Output of a DFT surrogate for known or invented materials (not calculations)

[ML-r2SCAN with HSE06 band edges] Pd5B2/diamond (110) Schottky junction (remark: this method failed a lab check): n-SBH = 4.22 eV
[ML-r2SCAN with HSE06 band edges] TiIr3 on InGaP2(001) (remark: this method failed a lab check): n-SBH = 0.76 eV